Machine-learning estimates, not calculations

## monoclinic HfO2 (P21/c), interstitial N next to interstitial N
ML-HSE06 hybrid DFT results
remark: shallow levels aren't counted
transition level (2+/0) above Ev: 2.35 eV